ML-RPBE gives the (021) surface of Sr3Mg2In3 (space group Cmcm) a DFT-RPBE adsorption energy E_ads of H of -0.3 eV.
an ML model of the study of adsorption in HSE06 (starting from r2SCAN's structures) gives GdMg2 (110) (space group I4/mmm, No. 139) an energy of nitrogen adsorption with the Heyd–Scuseria–Ernzerhof (HSE06) functional of -1.8 eV.
ML-RPBE predicts that Ca13La2Zr8Pd4Pb3 (10-10) (space group P31m, No. 157) has a DFT-RPBE adsorption energy E_ads of H of -0.8 eV.
an ML model of the study of adsorption in HSE06 (starting from r2SCAN's structures) predicts that Cs2Mg3Te4 (101) (space group Ibam, No. 72) has an energy of adsorption of CO from the Heyd–Scuseria–Ernzerhof (HSE06) functional of -0.2 eV.
ML-RPBE predicts that RaBi3O9 (010) (space group P21/m, No. 11) has a RPBE-calculated adsorption energy E_ads for CH3 of -0.5 eV.
ML-r²SCAN predicts that Nb2MnFe (100) (space group Fm-3m, No. 225) has an Ead of O using r²SCAN of -2.6 eV.
an ML model of the study of adsorption in HSE06 (starting from r2SCAN+rVV10's structures) predicts that Ba3GaSb3 (100) (space group Pnma, No. 62) has an energy of sulfur adsorption with the Heyd–Scuseria–Ernzerhof (HSE06) functional of -1.1 eV.
an ML model of the study of adsorption in HSE06 (starting from r2SCAN's structures) gives AuIn2Ga (01-15) (space group R3m, No. 160) an energy of nitrogen adsorption with the Heyd–Scuseria–Ernzerhof (HSE06) functional of 1.2 eV.
an ML model of the study of adsorption in HSE06+D4 (starting from r2SCAN's structures) gives Nd3InSe6 (012) (space group P21212, No. 18) a CO adsorption energy (HSE06+D4) of -0.6 eV.
ML-RPBE predicts that Mn7ClN2 (10-11) (space group R3m, No. 160) has a RPBE-calculated adsorption energy E_ads for OH of -0.7 eV.
an ML model of the study of adsorption in HSE06 (starting from r2SCAN's structures) predicts that the (010) surface of Ag2BaSiS4 (space group Pmn21) has an energy of sulfur adsorption with the Heyd–Scuseria–Ernzerhof (HSE06) functional of 1.0 eV.
an ML model of the study of adsorption in HSE06 (starting from r2SCAN's structures) predicts that KBiMnCl6 (11-22) (space group P-31c, No. 163) has an energy of adsorption of H2O from the Heyd–Scuseria–Ernzerhof (HSE06) functional of -0.7 eV.